Estimated by a model fitted to DFT

With ML-HSE06, we obtain for the nearest-neighbour pair of N on the O sublattice and a vacant Hf site in monoclinic HfO2 a neutral complex dissociation energy of 4.17 eV.